Q: What does ML-r2SCAN with hybrid band edges give for a GaN channel with an a-Hf$_{0.9}$Si$_{0.1}$O$_2$ dielectric (remark: a learned potential made the glass; this method failed a lab check)?
A: The CBO (barrier for electrons) is 2.10 eV.

Task: estimate the ML-r2SCAN with hybrid band edges result for a ML WS$_2$ channel with an a-Mg$_{0.5}$Hf$_{0.5}$O$_{1.09}$N$_{0.27}$ dielectric (remark: a learned potential made the glass; this method failed a lab check).
Answer: CBO (barrier for electrons) 2.38 eV

Task: estimate the ML-r2SCAN with hybrid band edges result for a 4H-SiC channel with an a-BO$_{1.09}$N$_{0.27}$ dielectric (remark: a learned potential made the glass; this method failed a lab check).
Answer: CBO (barrier for electrons) 3.52 eV

Task: estimate the ML-r2SCAN with hybrid band edges result for amorphous Ba2P2O7 on GaN (remark: a learned potential made the glass; this method failed a lab check).
Answer: CBO (barrier for electrons) 2.84 eV

Q: What does ML-r2SCAN with hybrid band edges give for a GaN channel with an a-Ge$_{0.6}$Zr$_{0.4}$O$_2$ dielectric (remark: a learned potential made the glass; this method failed a lab check)?
A: The CBO (barrier for electrons) is 1.49 eV.

Q: What does ML-r2SCAN with hybrid band edges give for a Ge channel with an a-LaTaO$_4$ dielectric (remark: a learned potential made the glass; this method failed a lab check)?
A: The CBO (barrier for electrons) is 2.51 eV.

Q: What does ML-r2SCAN with hybrid band edges give for a GaN channel with an a-Hf$_2$Nb$_2$O$_9$ dielectric (remark: a learned potential made the glass; this method failed a lab check)?
A: The CBO (barrier for electrons) is 1.07 eV.

Task: estimate the ML-r2SCAN with hybrid band edges result for a ML WSe$_2$ channel with an a-HfBeO$_3$ dielectric (remark: a learned potential made the glass; this method failed a lab check).
Answer: CBO (barrier for electrons) 2.06 eV